Machine-learning estimates for possibly hypothetical materials (not simulated directly)

ML-r2SCAN run on Mg4Sc2PS (space group P3m1) finished: elastic constant (C44) = 21.6 GPa